Estimated by a model fitted to DFT

Compound; Method; Remark; Result
GdTaO4(010) with an Au(111) overlayer; ML-r2SCAN+rVV10; this method failed a lab check: work of separation; ideal work of separation (W_sep) 0.55 J/m2
HfSiO4(100) with a NaYS2(0001) overlayer; ML-r2SCAN+rVV10; -; ideal work of separation (W_sep) 0.47 J/m2
F-43m CdTe(100) on Fm-3m NaCl(100); ML-r2SCAN+rVV10; -; ideal work of separation (W_sep) 0.24 J/m2
NaBr(100) with a TaB2(10-11) overlayer; ML-r2SCAN+rVV10; this method failed a lab check: work of separation; ideal work of separation (W_sep) 0.41 J/m2
LiH(100) with a BaSnO3(100) overlayer; ML-r2SCAN+rVV10; -; ideal work of separation (W_sep) 1.62 J/m2
P-421c Pd4S(001) on Fm-3m Rh(100); ML-r2SCAN+rVV10; -; ideal work of separation (W_sep) 4.24 J/m2
ZrGe(001) with a FeNi3(100) overlayer; ML-r2SCAN+rVV10; -; ideal work of separation (W_sep) 3.26 J/m2
P6/mmm ZrB2(10-11) on R-3m TlSbTe2(0001); ML-r2SCAN+rVV10; this method failed a lab check: work of separation; ideal work of separation (W_sep) 0.68 J/m2
Ni3N(0001) with a Zr5Si3(0001) overlayer; ML-r2SCAN+rVV10; -; ideal work of separation (W_sep) 4.47 J/m2
BaAl2O4(10-10) with a Cu(111) overlayer; ML-r2SCAN+rVV10; this method failed a lab check: work of separation; ideal work of separation (W_sep) 1.24 J/m2
ErAs(100) with a β-W(100) overlayer; ML-r2SCAN+rVV10; -; ideal work of separation (W_sep) 2.64 J/m2
WSi2(110) with an Ir2P(110) overlayer; ML-r2SCAN+rVV10; -; ideal work of separation (W_sep) 4.33 J/m2
CuGaSe2(101) with a Bi2S3(100) overlayer; ML-r2SCAN+rVV10; -; ideal work of separation (W_sep) 0.33 J/m2
Hf(10-10) with a Cu(100) overlayer; ML-r2SCAN+rVV10; -; ideal work of separation (W_sep) 3.74 J/m2
MoGe2(100) with a Ti5Si3(10-10) overlayer; ML-r2SCAN+rVV10; -; ideal work of separation (W_sep) 3.81 J/m2
Fm-3m Ag(100) on Cmcm Zr3AlN(001); ML-r2SCAN+rVV10; -; ideal work of separation (W_sep) 2.56 J/m2
Pbcn Mo2C(101) on P63/mmc CaIn2P2(0001); ML-r2SCAN+rVV10; this method failed a lab check: work of separation; ideal work of separation (W_sep) 2.69 J/m2
NaBr(100) with a TiPtSn(110) overlayer; ML-r2SCAN+rVV10; -; ideal work of separation (W_sep) 0.53 J/m2
Li3N(11-20) with a NbIr(101) overlayer; ML-r2SCAN+rVV10; this method failed a lab check: work of separation; ideal work of separation (W_sep) 2.69 J/m2
monoclinic HfO2(10-1) with a Pt3Ge2(100) overlayer; ML-r2SCAN+rVV10; this method failed a lab check: work of separation; ideal work of separation (W_sep) 1.13 J/m2
Pnma Ni2Ge(101) on P-3m1 Hf2N2S(01-11); ML-r2SCAN+rVV10; this method failed a lab check: work of separation; ideal work of separation (W_sep) 1.58 J/m2
tetragonal GeO2(100) with a GeSe(100) overlayer; ML-r2SCAN+rVV10; -; ideal work of separation (W_sep) 0.36 J/m2
Pm-3m FeNi3(110) on P3121 GaPO4(10-10); ML-r2SCAN+rVV10; this method failed a lab check: work of separation; ideal work of separation (W_sep) 1.23 J/m2
Fm-3m TbAs(100) on Fm-3m TaN(100); ML-r2SCAN+rVV10; -; ideal work of separation (W_sep) 1.51 J/m2
Pt2Te3(0001) with a NiGe(101) overlayer; ML-r2SCAN+rVV10; -; ideal work of separation (W_sep) 1.29 J/m2
SrO(001) covered by Os(0001); ML-r2SCAN+rVV10; this method failed a lab check: a work of adhesion's change between two substrates; separation work 1.02 J/m2
Fm-3m HfC(100) on Fm-3m BaTe(100); ML-r2SCAN+rVV10; this method failed a lab check: work of separation; ideal work of separation (W_sep) 0.62 J/m2
Ru(10-11) with a Mg(10-10) overlayer; ML-r2SCAN+rVV10; -; ideal work of separation (W_sep) 3.17 J/m2
Hf(10-11) with a δ-NbN(100) overlayer; ML-r2SCAN+rVV10; -; ideal work of separation (W_sep) 3.86 J/m2
ZrB12(110) with a TiSi2(021) (Cmcm) overlayer; ML-r2SCAN+rVV10; -; ideal work of separation (W_sep) 2.98 J/m2
Ga2Te5(101) with a TaNi3(001) overlayer; ML-r2SCAN+rVV10; this method failed a lab check: work of separation; ideal work of separation (W_sep) 2.64 J/m2
Ag2SO4(011) with a perovskite CaSnO3(100) overlayer; ML-r2SCAN+rVV10; -; ideal work of separation (W_sep) 1.09 J/m2